| Formula | Space group | Functional | Result |
|---|---|---|---|
| NaInSe2 | R-3m | ML-r2SCAN | zero point energy 23 meV/atom |
| SnRhZr10As4 | No. 97 | ML-r2SCAN | interband ε2 (1.5 eV) 26 |
| GaV7 | No. 139 | ML-r2SCAN | cohesive energy 4.5 eV/atom |
| ScNaK2Cl6 | No. 87 | ML-r²SCAN+rVV10 shifted to the HSE06 gap | direct absorption at 589 nm 0 per μm |
| UPa2LiO8 | No. 22 | ML-r²SCAN + spin-orbit coupling | valence spin splitting coefficient α 0.102 eV Å |
| VSi4 | No. 229 | ML-r2SCAN | reflectance (550 nm) 50 % |
| SrAgP2Al | No. 119 | ML-r2SCAN | elastic constant (C66) 28 GPa |
| ULi4O5 | No. 87 | ML-r2SCAN | elastic constant (C13) 48 GPa |
| NaIO4 | P21/c | ML-r2SCAN | vibrational free energy (200 K) 45 meV/atom |
| Cs3Y3HfS8 | P-1 | ML-r²SCAN+rVV10 shifted to the HSE06 gap | onset of direct absorption at 10 per μm 3.7 eV |
| RhZr5 | No. 12 | ML-r2SCAN | elastic constant (C33) 154 GPa |
| LiInGa2Ag2Se6 | I-42d | ML-r²SCAN+rVV10 and r²SCAN | largest longitudinal d 4 pC/N |
| AlLiO2 | No. 59 | ML-r²SCAN+U | highest longitudinal phonon frequency at gamma 869 cm-1 |
| ZnRhSr2 | No. 62 | ML-r2SCAN | interband ε2 (1.5 eV) 17 |
| FeSr7Si4O16 | No. 2 | ML-r²SCAN+U | elastic constant (C33) 166 GPa |
| TiTl3F6 | No. 71 | ML-r²SCAN+U shifted to the HSE06 gap | Abbe number 28 |